Output of a DFT surrogate for materials that may not exist (not calculations):

Li16Hg7BeI8Br24 (space group #8), (001) facet; ML-r²SCAN; surface energy per unit area 0.08 J m-2
CdScInCl6 (space group #149), (0001) facet; ML-r²SCAN; surface energy per unit area 0.03 J m-2